Ba8SrCa3W4O24 (space group P-1)
functional: ML-r²SCAN
bandgap pressure coefficient αP: 9 meV/GPa

MnCuBaF6 (space group No. 149)
functional: ML-r²SCAN+U
vibrational free energy at 100 K: 37.6 meV atom⁻¹